{"compound": "orthorhombic ordered Ba0.4Sr0.6ZnC2N4", "space_group": "Ccce", "method": "ML-r2SCANh", "estimated band gap [eV]": 4.6}
{"compound": "cubic TiW(111) [bcc (111)]/orthorhombic Si2N2O(110) stack, coincidence cell 2", "method": "ML-r2SCAN+rVV10 with HSE06 band edges", "remark": "this method failed a lab check", "electron barrier [eV]": 3.3}
{"compound": "cubic Th9C8O2", "space_group": "I-43m", "method": "ML-r2SCAN+rVV10", "shear modulus [GPa]": 71}
{"compound": "trigonal RuIrSnRh", "space_group": "P-3m1", "method": "ML-r2SCAN", "plasma frequency [eV]": 4.9}
{"compound": "Lu2Ge2O7", "space_group": "P43212", "system": "(101) surface, from the bulk band edges", "method": "ML-HSE06", "ionization energy [eV]": 8.5}
{"compound": "Os(0001) on WSi2(110) (molybdenum disilicide structure)", "method": "ML-r2SCAN+rVV10", "remark": "this method failed a lab check", "work of separation [J/m²]": 5.3}
{"compound": "tetragonal LaZnPO", "space_group": "P4/nmm", "system": "Li on the Zn site (Li_Zn)", "method": "ML-HSE06", "remark": "further charges may be stable", "transition level above valence band (0/-1) [eV]": 0.0}
{"compound": "monolayer ZrSe2 on Nb2CS2", "method": "ML-r2SCAN+rVV10", "unrelaxed work of separation [J/m²]": 0.3}
{"compound": "orthorhombic NaBaCrF6", "space_group": "Pmm2", "method": "ML-r2SCAN+U", "formation energy [eV per atom]": -3.5}
{"compound": "aluminum oxynitride glass (N/(N+O) = 0.05)", "method": "ML-r2SCAN+rVV10", "remark": "a learned potential made the glass", "formation energy [eV/atom]": -3.1}
{"compound": "trigonal Sr2CaAg12Bi3", "space_group": "P-31m", "method": "ML-r2SCAN", "estimated band gap [eV]": 0.0}
{"compound": "orthorhombic YNiGa2", "space_group": "Cmcm", "method": "ML-r2SCAN", "phonon-limited resistivity at 300 K [μΩ cm]": 22}
{"compound": "(0001)-oriented trigonal K3Bi2I6Br3 surface", "space_group": "P-3m1", "method": "ML-r2SCAN+rVV10", "ionization energy [eV]": 6.6}
{"compound": "interface of Zn0.4375Cd0.3125Mg0.25S0.125Te0.875 with In0.4375Al0.5Ga0.0625As0.6875P0.3125, strained to GaSb (110)", "method": "ML-HSE06+SOC", "remark": "this method failed a lab check", "electron barrier from the first layer into the second [eV]": -0.7}
{"compound": "GaO2F", "space_group": "Cc", "method": "ML-r2SCAN", "remark": "without LO-TO splitting", "highest zone-center phonon [cm⁻¹]": 1087}
{"compound": "interface of CaZrO3 with KTaO3, strained to SrTiO3 (001)", "method": "an ML model of a dielectric-dependent hybrid+SOC", "remark": "this method failed a lab check", "electron barrier from the first layer into the second [eV]": -2.3}
{"compound": "monoclinic Hf2Ta3SiGe3", "space_group": "C2/m", "method": "ML-r2SCAN", "shear modulus [GPa]": 100}
{"compound": "Ti0.57Ge0.32Si0.11 glass", "method": "ML-r2SCAN+rVV10", "remark": "a learned potential made the glass", "formation energy [eV/atom]": -0.5}
{"compound": "AuIn2 contact to Si(111)", "method": "ML-r2SCAN", "interface energy [J/m²]": 0.8}
{"compound": "Cd(0001)–BaO-terminated BaZrO3(001) (cubic perovskite type) interface", "method": "ML-r2SCAN+rVV10 with HSE06 band edges", "electron barrier [eV]": 1.8}
{"compound": "monoclinic CrVF7", "space_group": "C2/m", "method": "ML-HSE06", "estimated band gap [eV]": 3.3}
{"compound": "C9H3N3", "space_group": "P21", "method": "ML-r2SCAN", "remark": "without LO-TO splitting", "highest zone-center phonon [cm⁻¹]": 3330}
{"compound": "monoclinic ScU5N4", "space_group": "C2/m", "system": "neutral vacancy on the N sublattice (V_N), N-rich", "method": "ML-r2SCAN", "formation energy [eV]": 4.1}
{"compound": "ScGeH3CO3", "space_group": "Ima2", "method": "ML-r2SCAN", "electronic permittivity by r2SCAN": 3.2}